Estimated by a model fitted to DFT

We ran surrogate r2SCAN+rVV10 on the Mo2N(101) (anti-anatase type)/Co(0001) interface (remark: this method has passed no lab check, and failed one on pairs that react) and found that its interfacial cleavage energy is 3.63 J/m^2.